Estimated by a model fitted to DFT

According to ML-estimated HSE06, Fe on Zr's site next to Si on Hf's site in HfZrO4 (Pc) (an ordered alloy) has a binding energy (positive if they attract) (Fe_Zr(-1) + Si_Hf(0) → Fe_Zr–Si_Hf(-1)) of 0.26 eV.

At the ML-HSE06 level, the 1NN complex of Ti occupying one Hf site with a single C atom replacing Si in hafnon, HfSiO4 shows a stabilization energy of the pair in C_Si(+2) + Ti_Hf(0) → C_Si–Ti_Hf(+2) of 0.16 eV.

At the ML-estimated r2SCAN level, diffusing La interstitials [+3] in YOF (rhombohedral) shows a migration barrier of 2.38 eV.

At the estimated HSE06 level, interstitial As diffusion in SiC (P63mc) (4H, charge +1) shows a rate-limiting migration barrier of 2.55 eV.

According to ML-estimated HSE06, a single Li interstitial next to a single Cd atom replacing Si in α-quartz SiO2 has a neutral binding energy of 7.42 eV.

According to ML-HSE06, gallium substituting for oxygen paired with nitrogen in place of one oxygen atom in MgO (Fm-3m) has a binding energy (Fermi level at mid-gap) of 1.45 eV.

According to surrogate HSE06, diffusing Hf interstitials in the +4 charge state in ZrO2 (tetragonal) has a migration barrier of 2.61 eV.

According to ML-estimated HSE06, As on O's site next to F on O's site in monoclinic HfO2 (remark: shallow levels aren't counted) has a location of ε(+3/+2) above the valence band edge of 1.88 eV.